Estimated by a model fitted to DFT

Crystal, Functional, Remark, Ideal work of separation (W_sep) [J/m2]
C15 LuIr₂(100) deposited on bcc K(110), estimated r2SCAN+rVV10, -, 1.45
P4/mmm TiAl(001) on P-3m1 SrMg2As2(10-11), estimated r2SCAN+rVV10, this method failed a lab check: work of separation, 1.58
hcp Os(0001) deposited on tetragonal NbP(001), estimated r2SCAN+rVV10, -, 5.4
orthorhombic PdSi(111) deposited on hexagonal WSe₂(0001), estimated r2SCAN+rVV10, this method failed a lab check: work of separation, 0.67